{"formula": "β-Al0.25In0.25Ga1.5O3/β-Al0.5Ga1.5O3 interface, pseudomorphic on β-Al0.25Ga1.75O3(001)", "xc": "an ML model of a dielectric-dependent hybrid with spin–orbit coupling", "remark": "this method failed a lab check", "barrier height for electrons going from β-Al0.25In0.25Ga1.5O3 to β-Al0.5Ga1.5O3 [eV]": 0.40}